Estimates for ideal, clean interfaces

ML-predicted r2SCAN+rVV10 gives TbZn (111)/Li2O (111) (remark: this method failed a lab check: work of separation) a work of separation of 0.9 J/m².
ML-predicted r2SCAN+rVV10 gives V3Sb (100)/LaCuO3 (01-12) a work of separation of 6.4 J/m².
ML-predicted r2SCAN+rVV10 gives Pm-3m VIr3(110) on Pnma ZrGe(001) a work of separation of 4.1 J/m².
ML-predicted r2SCAN+rVV10 gives TiSe (10-10)/Ti6O (10-10) a work of separation of 2.7 J/m².
ML-predicted r2SCAN+rVV10 gives Hf3Al3C5 (0001)/MgB7 (001) (remark: this method failed a lab check: work of separation) a work of separation of 2.5 J/m².
ML-predicted r2SCAN+rVV10 predicts that Pt (100)/Rb2O (111) (remark: this method failed a lab check: work of separation) has a work of separation of 0.9 J/m².
ML-predicted r2SCAN+rVV10 gives P-6m2 WN(0001) on Ibam SiSe2(100) (remark: this method failed a lab check: work of separation) a work of separation of 2.3 J/m².
ML-predicted r2SCAN+rVV10 gives CoSi (100)/MgPd (110) a work of separation of 2.7 J/m².
ML-predicted r2SCAN+rVV10 predicts that Ga2AsP (100) [zincblende (110)]/LaCuOS (001) has a work of separation of 1 J/m².
ML-predicted r2SCAN+rVV10 gives Sr2SnS4 (010)/PbBi2S4 (001) a work of separation of 0.5 J/m².
ML-predicted r2SCAN+rVV10 gives Cmcm ZrSi2(021) on P4/nmm LaOF(101) (remark: this method failed a lab check: work of separation) a work of separation of 1.1 J/m².
ML-predicted r2SCAN+rVV10 predicts that Cr (100)/LaH2 (111) has a work of separation of 1.4 J/m².
ML-predicted r2SCAN+rVV10 predicts that YRh2 (110)/PrPt2 (110) has a work of separation of 4.2 J/m².
ML-predicted r2SCAN+rVV10 gives ZrSi2 (021)/TiO (20-1) a work of separation of 2.1 J/m².
ML-predicted r2SCAN+rVV10 gives Pmn21 WTe2(001) on Pnna BiTaO4(010) (remark: this method failed a lab check: work of separation) a work of separation of 0.2 J/m².
ML-predicted r2SCAN+rVV10 gives Pt (110)/Sc2Te3 (001) (remark: this method failed a lab check: work of separation) a work of separation of 2.1 J/m².
ML-predicted r2SCAN+rVV10 gives Zn(0001) on LaInO3(100) (orthorhombic perovskite structure) (remark: this method failed a lab check: a work of adhesion's change between two substrates) a work of separation of 1.1 J/m².
ML-predicted r2SCAN+rVV10 gives VB (010)/ZrB2 (10-11) a work of separation of 4.9 J/m².
ML-predicted r2SCAN+rVV10 predicts that Tm (0001)/Ti3InN (111) has a work of separation of 3.4 J/m².
ML-predicted r2SCAN+rVV10 gives FeB (110)/Pd (110) a work of separation of 3.9 J/m².
ML-predicted r2SCAN+rVV10 gives InP (110)/ZnCl2 (010) a work of separation of 0.7 J/m².
ML-predicted r2SCAN+rVV10 gives Co2MnSn (100)/MgAu (100) a work of separation of 3 J/m².
ML-predicted r2SCAN+rVV10 predicts that ZrGe2 (010)/NdCd (110) has a work of separation of 2.5 J/m².
ML-predicted r2SCAN+rVV10 gives P4/mmm FePd(001) on I-42d CuGaS2(103) (remark: this method failed a lab check: work of separation) a work of separation of 2.6 J/m².
ML-predicted r2SCAN+rVV10 gives Re (0001)/Ni3S2 (01-12) a work of separation of 3.2 J/m².
ML-predicted r2SCAN+rVV10 gives LaCuO2 (01-12)/ZnTe (100) a work of separation of 0.8 J/m².
ML-predicted r2SCAN+rVV10 gives Pm-3m AuZn(100) on I4/m Nb4N5(001) a work of separation of 2.4 J/m².
ML-predicted r2SCAN+rVV10 gives Ru (0001) bonded to WSi2 (101) (molybdenum disilicide type) (remark: this method has passed no lab check, and failed one on pairs that react) a work of separation of 4.6 J/m².
ML-predicted r2SCAN+rVV10 gives NiSb (0001)/LaH2 (111) a work of separation of 3 J/m².
ML-predicted r2SCAN+rVV10 gives cubic ZnS (110)/NdRhO3 (100) a work of separation of 1.4 J/m².
ML-predicted r2SCAN+rVV10 predicts that V3B2 (201)/Co2FeSi (110) has a work of separation of 5.4 J/m².
ML-predicted r2SCAN+rVV10 predicts that ZrH2 (101)/ZrRu (111) has a work of separation of 3 J/m².